Machine-learning estimates for real and hypothetical materials (not first-principles results)

V4Mo3Ru (P4/mmm) / ML-r2SCAN / C66 76.3 GPa
ZrAgGa2 (P4/mmm) / ML-r2SCAN / C66 69.8 GPa
Au6GeZn (P4/mmm) / ML-r2SCAN / C66 13.6 GPa
Ba2NNiPt (P4/mmm) / ML-r2SCAN / C66 25.0 GPa